Estimates for ideal, clean interfaces

Task: estimate the surrogate r2SCAN+rVV10 result for a film of Cd (0001) on LaOF (101) (remark: this method failed a lab check: work of separation).
Answer: work of separation 0.5 J/m²

Task: estimate the surrogate r2SCAN+rVV10 result for a film of NiSb (10-11) on SrMg2As2 (0001) (remark: this method failed a lab check: work of separation).
Answer: work of separation 1.4 J/m²

Q: What does surrogate r2SCAN+rVV10 give for Fd-3m LaNi2(100) on Fm-3m Ag(100)?
A: The work of separation is 2.1 J/m².

Q: What does surrogate r2SCAN+rVV10 give for a film of Ni3C (11-23) on NbIr (100)?
A: The work of separation is 4.7 J/m².

Task: estimate the surrogate r2SCAN+rVV10 result for a film of CaMg2N2 (10-11) on K2PdCl4 (001).
Answer: work of separation 0.6 J/m²

Task: estimate the surrogate r2SCAN+rVV10 result for a film of NbP (103) on YGa2 (0001).
Answer: work of separation 2.9 J/m²

Task: estimate the surrogate r2SCAN+rVV10 result for F-43m GaSb(100) on P-4m2 CdZnTe2(112) [zincblende (110)].
Answer: work of separation 0.5 J/m²

Q: What does surrogate r2SCAN+rVV10 give for a film of TbMg (100) on CuAlTe2 (110) (remark: this method failed a lab check: work of separation)?
A: The work of separation is 2.1 J/m².

Task: estimate the surrogate r2SCAN+rVV10 result for a film of AuZn (100) on LaNi2 (100).
Answer: work of separation 3.1 J/m²

Q: What does surrogate r2SCAN+rVV10 give for a film of ZrGe2 (010) on Ra (110)?
A: The work of separation is 2 J/m².

Task: estimate the surrogate r2SCAN+rVV10 result for a film of HfSi (001) on CaWO4 (112) (remark: this method failed a lab check: work of separation).
Answer: work of separation 1.3 J/m²

Task: estimate the surrogate r2SCAN+rVV10 result for a film of CoSn2 (101) on Ta2C (10-10).
Answer: work of separation 3.7 J/m²

Task: estimate the surrogate r2SCAN+rVV10 result for a film of TaN (10-10) (P-62m) on Pb (100).
Answer: work of separation 2.1 J/m²

Task: estimate the surrogate r2SCAN+rVV10 result for I4/mmm ZrH2(112) on Pnma NiSi(011).
Answer: work of separation 3.2 J/m²

Task: estimate the surrogate r2SCAN+rVV10 result for a film of Fe3Al (100) on Ni3Sn4 (001).
Answer: work of separation 3.7 J/m²

Q: What does surrogate r2SCAN+rVV10 give for a film of SrSn (111) on Ca4As2O (001) (remark: this method failed a lab check: work of separation)?
A: The work of separation is 0.6 J/m².

Task: estimate the surrogate r2SCAN+rVV10 result for a film of Ir2P (110) on Pd4S (100).
Answer: work of separation 3.4 J/m²

Q: What does surrogate r2SCAN+rVV10 give for a film of V (111) on rock-salt NbN (100)?
A: The work of separation is 4.3 J/m².

Q: What does surrogate r2SCAN+rVV10 give for a film of monoclinic MoTe2 (001) on Sr (10-10)?
A: The work of separation is 1.4 J/m².

Q: What does surrogate r2SCAN+rVV10 give for a film of TiC (100) on LaGa2 (0001)?
A: The work of separation is 2.2 J/m².

Task: estimate the surrogate r2SCAN+rVV10 result for Pnma Sr3SiO(100) on Ama2 Sr2SnS4(010).
Answer: work of separation 1.4 J/m²

Task: estimate the surrogate r2SCAN+rVV10 result for a film of ZrRh3 (110) on AlF3 (10-14) (remark: this method failed a lab check: work of separation).
Answer: work of separation 1 J/m²

Task: estimate the surrogate r2SCAN+rVV10 result for a film of NiSi2 (110) on DyH2 (110).
Answer: work of separation 2 J/m²

Q: What does surrogate r2SCAN+rVV10 give for Im-3m Fe(100) on R-3c ScBO3(10-11) (remark: this method failed a lab check: work of separation)?
A: The work of separation is 0.7 J/m².

Task: estimate the surrogate r2SCAN+rVV10 result for Pm-3m ScPd3(100) on Im-3m K(100).
Answer: work of separation 1.4 J/m²

Q: What does surrogate r2SCAN+rVV10 give for Pm-3m ZrRh3(100) on I41/amd YSi2(101)?
A: The work of separation is 5 J/m².

Q: What does surrogate r2SCAN+rVV10 give for Pnma TiB(101) on Im-3m Na(100)?
A: The work of separation is 1.5 J/m².

Q: What does surrogate r2SCAN+rVV10 give for the Mo-ended Mo3Si (001)/Zr (0001) interface (remark: this method has passed no lab check, and failed one on pairs that react)?
A: The work of separation is 4.1 J/m².

Task: estimate the surrogate r2SCAN+rVV10 result for Pm-3m RuAl(100) on Pnma CuSbS2(001) (remark: this method failed a lab check: work of separation).
Answer: work of separation 3.5 J/m²

Q: What does surrogate r2SCAN+rVV10 give for a film of Pd3Sn (100) on Ni3Si (100)?
A: The work of separation is 4.3 J/m².

Task: estimate the surrogate r2SCAN+rVV10 result for a film of KNdS2 (10-11) on MgCl2 (0001).
Answer: work of separation 0.2 J/m²